According to ML-r2SCAN with HSE06 band edges, the MgCu₂/AlAs(001) interface (remark: this method failed a lab check) has an Ec − EF at the interface of 0.72 eV.

According to ML-r2SCAN with HSE06 band edges, the point defect Er_{Y} in yttrium scandate in P6₃cm (growth conditions giving the lowest defect formation energy) (remark: further charges may be stable) has a formation energy (EF = Eg/2) of 0.06 eV.

At the ML-r²SCAN level, ThFeSi₃ in I4mm shows a direction-averaged coefficient of linear thermal expansion (CLTE) at 300 K of 9.3 10⁻⁶/K.

At the ML-r²SCAN level, Sc₂Ni₃Ge in R3̄m shows a Drude plasma energy ħΩ_p of 4.33 eV.

At the ML-r2SCAN+rVV10 level, a (101)-oriented surface of Zn₂HfGeO₆ in C2 shows an ionization energy of 6.86 eV.

At the ML-r²SCAN level, NaTlFeF₆ in P312 shows an electron effective mass of 1.33 m_0.

At the ML-r²SCAN level, the neutral point defect v_{O} in Ni₂V₄O₉ in P3̄c1 (O-rich chemical potentials) shows a formation energy E_f of 4.65 eV.

According to ML-r2SCAN+rVV10 with HSE06 band edges, a tetragonal BaMoO₄(001)/rhombohedral KLaO₂(101̄4) heterostructure has a valence band offset (BaMoO₄ relative to KLaO₂) of -1.88 eV.

According to ML-r²SCAN, amorphous Al₀.₅₃Si₀.₄₃Y₀.₀₄O₁.₇₁₅ (remark: a learned potential made the glass) has a ΔEf of -3.05 eV per atom.

According to ML-r²SCAN, PbInIO₆ in P312 (300 K) has an isotopically pure lattice thermal conductivity of 2.64 W/m·K.

According to ML-PBEsol, YNiPd2 in P4/mmm has a compression modulus of 145 GPa.

According to ML-r²SCAN, Sn2P2O7 in P21/c has a mh* of 2.64 m_0.

According to an ML model of a dielectric-dependent hybrid+SOC, the BaHf₀.₂₅Ti₀.₇₅O₃/PbZr₀.₅Sn₀.₅O₃ heterojunction, pseudomorphic on CaHfO₃(001) (remark: this method failed a lab check) has a conduction band offset (PbZr₀.₅Sn₀.₅O₃ relative to BaHf₀.₂₅Ti₀.₇₅O₃) of 0.41 eV.

According to ML-r²SCAN, amorphous Co65Fe18Nb9B8 (remark: a learned potential made the glass) has a ρ of 8.46 g cm⁻³.

At the ML-r2SCAN+rVV10 level, amorphous Ta41Zr33Zn15Ge11 oxide (remark: a learned potential made the glass) shows an energy of formation of -2.96 eV per atom.

At the ML-r2SCAN with HSE06 band edges level, Hf on Ta's site in Sr4Ta2O9 in P63/m (remark: further charges may be stable) shows an acceptor ionization energy (-/0) of 1.36 eV.

According to ML-r²SCAN, PuO2Br2 in Pnma has a formation energy per atom of -2.06 eV per atom.

At the ML-r2SCAN+rVV10 with HSE06 band edges level, the point defect N_{S} in boron disulfide in P2₁/c (growth conditions giving the lowest defect formation energy) (remark: further charges may be stable) shows a formation energy (EF = Eg/2) of 2.08 eV.

At the ML-r2SCAN+rVV10 with HSE06 band edges level, F-43m CdS(100) on I41/amd Mg2NF(001) shows a valence band offset (CdS relative to Mg₂NF) of -0.36 eV.

At the ML-r²SCAN level, AlBS₃ in R3̄c shows an εs of 10.4.

At the ML-r²SCAN level, largely disordered NiZr on amorphous SiO2 (remark: a learned potential made the glass; this method failed a lab check) shows a Φm,eff of 3.56 eV.

According to an ML model of a dielectric-dependent hybrid+SOC, the LaScO₃/BaSnO₃ heterojunction, pseudomorphic on Ba₀.₅Pb₀.₅HfO₃(001) (remark: this method failed a lab check) has a valence band offset (LaScO₃ relative to BaSnO₃) of 0.48 eV.

According to ML-r2SCAN+D4, a (001)-oriented surface of Ra₂Te₃P₃Au₂Cl₃O₄ in P1̄ has a surface energy γ of 0.19 J/m².

According to ML-r2SCAN+U, CaCd₃Ti₄O₁₂ in C2/m (remark: without LO-TO splitting) has a highest Γ-point phonon frequency of 782 cm^-1.

At the ML-r²SCAN level, the TaV₂/AlN(0001) interface shows an interface energy of 2.15 J/m².

At the ML-r²SCAN level, Sr₂Li₇Pb₂N₃O₁₇ in Pbca shows a compression modulus of 64 GPa.

At the ML-r²SCAN level, KBiW2O8 in C2/c shows an electronic contribution to the dielectric constant of 4.78.

At the ML-optB86b-vdW level, a (001)-oriented surface of YSiS in P4/nmm shows an E_vac − EF of 4.84 eV.

According to ML-r²SCAN, RbY₂ScO₅ in R32 has a predicted energy gap of 4.23 eV.

At the ML-r2SCAN and r2SCAN+rVV10 level, NaTmS₂ in R3̄m shows an εs of 11.9.

At the ML-r2SCAN+D3 level, amorphous As₁₅S₄₉Si₁₄Te₂₂ (remark: a learned potential made the glass) shows a predicted energy gap excluding band tails of 1.67 eV.

According to ML-RPBE, a (0001)-oriented surface of Mg₄Ni₂AlSi in P6̄m2 has an OH adsorption energy using the revised PBE functional of Hammer, Hansen and Nørskov of -1.58 eV.